Estimated by a model fitted to DFT

## aluminum nitride, defect pair of an O atom occupying a N lattice site and a Fe atom occupying an Al lattice site
estimated HSE06 results
E_bind for Fe_Al^{-} + O_N^{+} -> (Fe_Al-O_N)^{0} (energy cost of separating the pair): 1.2 eV

## alpha-alumina, defect pair of a H interstitial defect and a Sc atom occupying an Al lattice site
surrogate HSE06 results
E_bind for neutral defects (energy cost of separating the pair): 0.25 eV

## β-Si3N4 (P63/m), As on Si's site next to In on Si's site
ML-predicted HSE06 results
E_bind for neutral defects (energy cost of separating the pair): 4.28 eV

## cubic indium oxide, defect pair of a N interstitial defect and a Ca atom occupying an In lattice site
ML-HSE06 results
E_bind for Ca_In^{-} + N_i^{+} -> (Ca_In-N_i)^{0} (energy cost of separating the pair): 0.94 eV

## low quartz (silica), defect pair of a Zn atom occupying a Si lattice site and a Sb atom occupying a Si lattice site
surrogate HSE06 results
E_bind for Sb_Si^{+} + Zn_Si^{0} -> (Sb_Si-Zn_Si)^{+} (energy cost of separating the pair): 0.69 eV

## 4H-silicon carbide, defect pair of a N interstitial defect and a Sc atom occupying a Si lattice site
ML-HSE06 results
E_bind for neutral defects (energy cost of separating the pair): 1.69 eV

## rutile SnO2 (P42/mnm), S on O's site next to Zn on Sn's site
ML-estimated HSE06 results
E_bind for Fermi energy at the conduction band edge (energy cost of separating the pair): 0.75 eV

## germanium, defect pair of a Mn interstitial defect and a Li interstitial defect
surrogate HSE06 results
E_bind for Fermi energy at mid-gap (energy cost of separating the pair): 0.08 eV

## Si2N2O (Cmc21), Li on Si's site next to interstitial K
ML-HSE06 results
E_bind for Li_Si^{2-} + K_i^{+} -> (Li_Si-K_i)^{-} (energy cost of separating the pair): 2.54 eV

## anatase titanium dioxide, defect pair of a W atom occupying a Ti lattice site and a Sn atom occupying a Ti lattice site
ML-HSE06 results
E_bind for Sn_Ti^{0} + W_Ti^{0} -> (Sn_Ti-W_Ti)^{0} (energy cost of separating the pair): -0.04 eV

## gallium nitride, defect pair of a N interstitial and a Sr atom occupying a Ga lattice site
ML-HSE06 results
E_bind for Sr_Ga^{0} + N_i^{+} -> (Sr_Ga-N_i)^{+} (energy cost of separating the pair): 1.2 eV

## cadmium telluride, defect pair of a H interstitial defect and a F atom occupying a Te lattice site
ML-estimated HSE06 results
E_bind for Fermi energy at the valence band edge (energy cost of separating the pair): 0.44 eV